Estimates, from a fitted model

Columns: ML-estimated bulk modulus K [GPa]; ML-estimated formation enthalpy per atom [eV/atom]; ML-estimated Debye characteristic temperature [K]
Cr3SCl7: 24.2 -1.34 250
BaCoSb: 51 -0.58 214
CoHf₂: 115 -0.35 210
FeH2CrO5 (C2/c): 49.2 -1.49 403
ZnH4PO5F (P-1): 42.1 -1.74 407
CaSc2Ge2 (P-3m1): 67 -0.87 377
P2Pt3S8: 19.3 -0.38 177
MnZr₀.₂₅P₀.₇₅Se₃: 33.7 -0.66 197
BiN₅Si₃: 151 -0.78 583
RbY(WO4)2: 107 -2.71 315
Cu₂GaS (Fm3̄m, No. 225): 87 -0.33 271
CaCo2Bi2As2P2: 88 -0.41 268
Cu₃.₉₅Fe₀.₀₅InMn: 114 -0.05 282
F (Cmce): 3.89 -0.22 153
MgZr2C (P63/mmc): 101 -0.58 414
C₇Ti₈: 239 -0.98 924
FeLa₂NbS₇: 71 -1.65 296
F₅H₂KNa₂: 28.8 -2.53 354
N₅Sc₆ (C2/m, No. 12): 191 -2.00 752
MnPtSi₂Ta₂: 219 -0.67 346
Cd₃As₀.₄₄₇₈Bi₁.₀₄₄₇In₀.₄₉₇₅Te₀.₀₁: 46.5 -0.03 130
CaGe₃O₁₁Sc₈: 139 -3.13 542
BBaF₈ISn₂: 20.4 -2.77 178
Li6WN4: 73 -0.80 529
AlCNbNi: 183 -0.49 533
SrTa2Pb3O9: 80 -2.41 304
B₄N (R3̄m, No. 166): 219 -0.45 1413
F₁₃MgSc₃Sr: 75 -4.16 441
AlS₂Tl: 33.2 -1.02 200
CrO₀.₀₄S₀.₉₆Br: 17.3 -0.99 240
Ta₀.₉W₀.₁: 207 -0.03 267
AlNi3H9: 92 -0.05 539